Estimated by a model fitted to DFT

According to ML-predicted r2SCAN, vacancy-assisted diffusion of substitutional Ni on C sites in SiC (space group F4̄3m) (3C, q=0) has a migration barrier of 4.97 eV.